# Approximate values from a learned model (not first-principles results)

Formula & Method & Result \\
\hline
junction between In$_{0.5}$Ga$_{0.5}$Sb and In$_{0.125}$Al$_{0.75}$Ga$_{0.125}$As$_{0.1875}$Sb$_{0.8125}$ grown on AlP$_{0.0625}$Sb$_{0.9375}$(001) & ML-HSE06+SOC & estimated bandgap of In$_{0.125}$Al$_{0.75}$Ga$_{0.125}$As$_{0.1875}$Sb$_{0.8125}$ 1.4 eV \\
junction between In$_{0.375}$Al$_{0.5625}$Ga$_{0.0625}$N and Al$_{0.125}$Ga$_{0.875}$N grown on AlN(0001) & ML-HSE06+SOC & estimated bandgap of Al$_{0.125}$Ga$_{0.875}$N 3.5 eV \\
junction between In$_{0.125}$Ga$_{0.875}$As and ZnSe$_{0.9375}$Te$_{0.0625}$ grown on GaAs(110) & ML-HSE06+SOC & estimated bandgap of ZnSe$_{0.9375}$Te$_{0.0625}$ 2.2 eV \\
junction between GaP$_{0.5625}$Sb$_{0.4375}$ and Al$_{0.6875}$Ga$_{0.3125}$As$_{0.875}$P$_{0.125}$ grown on GaAs(001) & ML-HSE06+SOC & estimated bandgap of Al$_{0.6875}$Ga$_{0.3125}$As$_{0.875}$P$_{0.125}$ 2.0 eV \\